Si0.125Ge0.875/Si0.34375Ge0.65625 on Si0.03125Ge0.96875(001) by ML-HSE06+SOC (remark: this method failed a lab check) -> electron barrier from the first layer into the second -0.20 eV
AlGaAs (Al content 62.5%)/InAsP (P content 93.75%) interface on GaSb(110) by ML-HSE06+SOC (remark: this method failed a lab check) -> electron barrier from the first layer into the second -0.29 eV
In$_{0.9375}$Ga$_{0.0625}$As$_{0.9375}$Sb$_{0.0625}$/In$_{0.8125}$Ga$_{0.1875}$As$_{0.875}$P$_{0.125}$ interface on GaAs(001) by ML-HSE06+SOC (remark: this method failed a lab check) -> electron barrier from the first layer into the second 0.12 eV
MgS$_{0.4375}$Se$_{0.3125}$Te$_{0.25}$/InAlAs (In content 25%) interface on InP(001) by ML-HSE06+SOC (remark: this method failed a lab check) -> electron barrier from the first layer into the second -0.17 eV
MgSSe (Se content 62.5%)/HgCdS (Hg content 56.25%) interface on Zn$_{0.3125}$Mg$_{0.6875}$Se(001) by ML-HSE06+SOC (remark: this method failed a lab check) -> electron barrier from the first layer into the second -1.58 eV
InAsP (P content 25%)/In$_{0.6875}$Al$_{0.3125}$As$_{0.75}$Sb$_{0.25}$ interface on GaAs(001) by ML-HSE06+SOC (remark: this method failed a lab check) -> electron barrier from the first layer into the second 0.37 eV
In$_{0.25}$Al$_{0.1875}$Ga$_{0.5625}$As/AlAsP (P content 50%) interface on GaAs(110) by ML-HSE06+SOC (remark: this method failed a lab check) -> electron barrier from the first layer into the second -0.06 eV
In$_{0.1875}$Ga$_{0.8125}$As$_{0.6875}$Sb$_{0.3125}$/In$_{0.25}$Al$_{0.25}$Ga$_{0.5}$As$_{0.6875}$Sb$_{0.3125}$ interface on InP(001) by ML-HSE06+SOC (remark: this method failed a lab check) -> electron barrier from the first layer into the second 0.24 eV